Rough figures, taken from calculations and perturbed at random

Within approximate HSE06 hybrid DFT, Y on Zr's site next to Y on Zr's site in HfZrO4 (space group Pc) (an ordered alloy) (remark: the host may rearrange around Y_Zr–Y_Zr(+1)) is found to have a (+/0) donor level above the valence band of 0.16 eV.